KGdS2 in P63/mmc, #194; ML-r2SCAN+rVV10 shifted to the HSE06 gap; Abbe number: 15.0
KHf2(AsO4)3 in R-3c; ML-r2SCAN shifted to the HSE06 gap; Abbe number: 51.6
Re2Y4O13 in P-1; ML-r2SCAN+rVV10 shifted to the HSE06 gap; Abbe number: 16.6
ordered Cs0.5Rb0.5Cd0.5Hg0.5SnS2 in P-1, #2; ML-r2SCAN+rVV10 shifted to the HSE06 gap; Abbe number: 7.2
Fe(SeH)Cl in P21/c, #14; ML-r2SCAN+U+rVV10 shifted to the HSE06 gap; Abbe number: 14.8
BiPO4 in C2, #5; ML-r2SCAN shifted to the HSE06 gap with spin–orbit coupling; Abbe number: 29.3
Na3Ce2YS6 in C2/m, #12; ML-r2SCAN shifted to the HSE06 gap; Abbe number: 22.8
TeSO4 in Ima2, #46; ML-r2SCAN shifted to the HSE06 gap; Abbe number: 23.8